Estimates for ideal, clean interfaces

MoP(10$\bar{1}$0) on Mo$_3$Si(100) by ML-r2SCAN+rVV10 => work of separation W$_{sep}$ 3.6 J/m²
P63/mcm Nb5N6(0001) on Pm-3m HoHg(111) by ML-r2SCAN+rVV10 => work of separation W$_{sep}$ 3.3 J/m²
Pt$_2$Ge(11$\bar{2}$1) on Zr(10$\bar{1}$1) by ML-r2SCAN+rVV10 => work of separation W$_{sep}$ 4.4 J/m²
Cr(100) on PtTe(0001) by ML-r2SCAN+rVV10 => work of separation W$_{sep}$ 1.8 J/m²
ScPd$_3$(110) on CaO$_2$(001) by ML-r2SCAN+rVV10 (remark: this method failed a lab check: work of separation) => work of separation W$_{sep}$ 4.2 J/m²
Pm-3m Cu3Au(110) on Fm-3m Cu(100) by ML-r2SCAN+rVV10 => work of separation W$_{sep}$ 3.4 J/m²
Pt(110) on MnPt(110) by ML-r2SCAN+rVV10 => work of separation W$_{sep}$ 4.4 J/m²
I4/mmm In(110) on Fm-3m CaF2(111) by ML-r2SCAN+rVV10 (remark: this method failed a lab check: work of separation) => work of separation W$_{sep}$ 0.3 J/m²
TiAl(101) in contact with Sn-terminated Ti$_2$SnC(0001) by ML-r2SCAN+rVV10 (remark: this method has passed no lab check, and failed one on pairs that react) => work of separation W$_{sep}$ 2.8 J/m²
TaP(103) on cubic ZrO$_2$(110) by ML-r2SCAN+rVV10 (remark: this method failed a lab check: work of separation) => work of separation W$_{sep}$ 1.2 J/m²
P63/mmc Co(10-11) on I4/mmm Ba2ZrS4(001) by ML-r2SCAN+rVV10 (remark: this method failed a lab check: work of separation) => work of separation W$_{sep}$ 1.4 J/m²
RuAl$_2$(001) on BaCl$_2$(001) by ML-r2SCAN+rVV10 => work of separation W$_{sep}$ 0.6 J/m²
Ir(001) in contact with Si-terminated La$_2$SiO$_5$(010) by ML-r2SCAN+rVV10 (remark: this method failed a lab check: a work of adhesion's change between two substrates) => work of separation W$_{sep}$ 1.1 J/m²
Ir$_3$Si(001) on Y$_3$TaO$_7$(010) by ML-r2SCAN+rVV10 (remark: this method failed a lab check: work of separation) => work of separation W$_{sep}$ 1.6 J/m²
Cu$_3$Al(100) on NiSi(011) by ML-r2SCAN+rVV10 => work of separation W$_{sep}$ 2.8 J/m²
YPd$_3$(111) on PdCoO$_2$(0001) by ML-r2SCAN+rVV10 => work of separation W$_{sep}$ 4.3 J/m²
InTe(100) on CdSiAs$_2$(101) by ML-r2SCAN+rVV10 (remark: this method failed a lab check: work of separation) => work of separation W$_{sep}$ 0.3 J/m²
Ir(110) on ZrRu(100) by ML-r2SCAN+rVV10 => work of separation W$_{sep}$ 5.6 J/m²
TaP(001) on Be(10$\bar{1}$1) by ML-r2SCAN+rVV10 => work of separation W$_{sep}$ 4.5 J/m²
R-3c LaAlO3(10-14) on Fm-3m KCl(110) by ML-r2SCAN+rVV10 => work of separation W$_{sep}$ 0.5 J/m²
AcH$_2$(110) on PbSe(110) by ML-r2SCAN+rVV10 (remark: this method failed a lab check: work of separation) => work of separation W$_{sep}$ 1.3 J/m²
Sb(0001) in contact with CaTiO$_3$(001) by ML-r2SCAN+rVV10 (remark: this method failed a lab check: a work of adhesion's change between two substrates) => work of separation W$_{sep}$ 0.3 J/m²
HgIn(11$\bar{2}$0) on SrHg(110) by ML-r2SCAN+rVV10 => work of separation W$_{sep}$ 1.4 J/m²
YH$_2$(111) on LiI(111) by ML-r2SCAN+rVV10 (remark: this method failed a lab check: work of separation) => work of separation W$_{sep}$ 0.3 J/m²
GaSe(0001) (P6$_3$/mmc) on CuRhO$_2$(10$\bar{1}$4) by ML-r2SCAN+rVV10 => work of separation W$_{sep}$ 0.3 J/m²
Ni$_2$In$_3$(0001) on Ba$_3$V$_2$O$_8$(0001) by ML-r2SCAN+rVV10 (remark: this method failed a lab check: work of separation) => work of separation W$_{sep}$ 0.4 J/m²
ZrB$_{12}$(100) on cubic ZnS(100) by ML-r2SCAN+rVV10 (remark: this method failed a lab check: work of separation) => work of separation W$_{sep}$ 1.8 J/m²
LaPb$_3$(111) on YVO$_4$(100) by ML-r2SCAN+rVV10 (remark: this method failed a lab check: work of separation) => work of separation W$_{sep}$ 0.9 J/m²
LaB$_6$(111) on YOF(0001) by ML-r2SCAN+rVV10 (remark: this method failed a lab check: work of separation) => work of separation W$_{sep}$ 0.5 J/m²
NaInS$_2$(10$\bar{1}$4) on ZnSe(110) by ML-r2SCAN+rVV10 => work of separation W$_{sep}$ 0.5 J/m²
HoTl(100) on hexagonal YSi$_2$(10$\bar{1}$0) by ML-r2SCAN+rVV10 => work of separation W$_{sep}$ 2.6 J/m²
K(111) on KPrO$_2$(0001) by ML-r2SCAN+rVV10 (remark: this method failed a lab check: work of separation) => work of separation W$_{sep}$ 0.3 J/m²